Task: estimate the ML-DFT-HSE06 result for a substitutional Li impurity at the Zn site in tetragonal ZnGa2SiAs4 in I-42m, No. 121 (remark: further charges may be stable).
Answer: E(0/-) - E_VBM 0.02 eV

Q: What does ML-DFT-r2SCAN give for Ge9Mn2N8 in Cm?
A: The predicted band gap is 0.00 eV.

Q: What does ML-r2SCAN with HSE06 band edges give for a substitutional O impurity at the F site in rhombohedral Cs2TlAl3F12 in R-3m, No. 166 (remark: further charges may be stable)?
A: The E(0/-) - E_VBM is 2.30 eV.

Q: What does ML-r2SCAN+rVV10 with HSE06 band edges give for a substitutional Sb impurity at the Sn site in hexagonal La3CuSnSe7 in P63, No. 173 (remark: further charges may be stable)?
A: The E(+/0) - E_VBM is 1.10 eV.